Machine-learning estimates, not calculations

Calculations on the rhombohedral RbLaS2(10-14)/antifluorite sodium telluride (110) interface with ML-r2SCAN+rVV10 yield a separation work of 0.4 J m⁻².
With ML-r2SCAN+rVV10, we obtain for the monoclinic niobium diarsenide (20-1)/fcc lead(100) interface a separation work of 1.3 J m⁻².
Calculations on the hexagonal hafnium diboride (0001)/orthorhombic scandium monogermanide (111) interface with ML-r2SCAN+rVV10 yield a separation work of 3.6 J m⁻².
With ML-r2SCAN+rVV10, we obtain for P6/mmm TaB2(10-12) on Fm-3m Xe(110) (remark: this method failed a lab check: work of separation) a separation work of 0.3 J m⁻².
Calculations on the iron(110)/S-terminated 211 MAX-structured Ti2SC(0001) interface with ML-r2SCAN+rVV10 (remark: this method has passed no lab check, and failed one on pairs that react) yield an ideal work of separation (W_sep) of 2.6 J m⁻².
With ML-r2SCAN+rVV10, we obtain for the hexagonal ruthenium(0001)/rock-salt neodymium monosulfide (100) interface a separation work of 2.5 J m⁻².
Calculations on the fluorite-type nickel disilicide (111)/cubic scandium arsenide (100) interface with ML-r2SCAN+rVV10 yield a separation work of 1.1 J m⁻².
With ML-r2SCAN+rVV10, we obtain for the cobalt aluminide (110)/aluminium diboride-structured magnesium diboride (10−11) interface (remark: this method has passed no lab check, and failed one on pairs that react) an ideal work of separation (W_sep) of 3.3 J m⁻².
With ML-r2SCAN+rVV10, we obtain for P6/mmm ThNi2(0001) on Fm-3m ScSb(100) a separation work of 2.4 J m⁻².
Calculations on P63/m Nb3Se4(10-10) on Fm-3m Au(110) with ML-r2SCAN+rVV10 yield a separation work of 1.5 J m⁻².
Calculations on the CsCl-type TmTl(100)/cubic potassium zinc fluoride (100) interface with ML-r2SCAN+rVV10 (remark: this method failed a lab check: work of separation) yield a separation work of 3.1 J m⁻².
Calculations on the cubic copper niobium selenide (110)/perovskite praseodymium scandate (001) interface with ML-r2SCAN+rVV10 yield a separation work of 1.1 J m⁻².